According to ML-r²SCAN, cobalt tin germanide (Co3SnGe2) (space group P6/mmm, #191) has an elastic constant (C44) of 88 GPa.
At the ML-r²SCAN level, the Ce-Ag-Ga compound Ce2Ag2Ga (space group C2/c, #15) shows an elastic constant (C44) of 24 GPa.
At the ML-r²SCAN level, the Mg-Al-In compound MgAl2In (space group P4/mmm, #123) shows an elastic constant (C44) of 25 GPa.
At the ML-r²SCAN level, SrPt4Sb12 (space group Im-3) shows an elastic constant (C44) of 21 GPa.
At the ML-r²SCAN level, the Mg-Sn compound MgSn2 (space group P-3m1, #164) shows an elastic constant (C44) of 15 GPa.
At the ML-r²SCAN level, the La-Ga-Cu-Pd compound LaGa3CuPd2 (space group I4mm, #107) shows an elastic constant (C44) of 38 GPa.
At the ML-r²SCAN+U level, strontium calcium manganese oxide (Sr3Ca5Mn8O24) (space group Pmc21, #26) shows an elastic constant (C44) of 112 GPa.
According to ML-r²SCAN+rVV10, SnInYCa2Te5 (space group P2/c, #13) has an elastic constant (C44) of 32 GPa.
According to ML-r²SCAN, the Ba-Zn-Ga compound Ba6Zn5Ga (space group Cmmm, #65) has an elastic constant (C44) of 17 GPa.
At the ML-r²SCAN level, BiAu8In2 (space group C2/m) shows an elastic constant (C44) of 19 GPa.
At the ML-r²SCAN level, manganese silicide (Mn8Si) (space group Cmcm, #63) shows an elastic constant (C44) of 80 GPa.
At the ML-r²SCAN+rVV10 level, MnC6P2H4Br2 (space group P21, #4) shows an elastic constant (C44) of 8 GPa.
According to ML-r²SCAN, the Ta-W-Zr compound Ta3W3Zr2 (space group Immm, #71) has an elastic constant (C44) of 64 GPa.
According to ML-r²SCAN, Ca2Pt2Pd (space group Immm) has an elastic constant (C44) of 19 GPa.
According to ML-r²SCAN, NiAl4Ge4P5 (space group P-31m, #162) has an elastic constant (C44) of 44 GPa.
According to ML-r²SCAN, Ti5Mn8NbV9 (space group R-3) has an elastic constant (C44) of 58 GPa.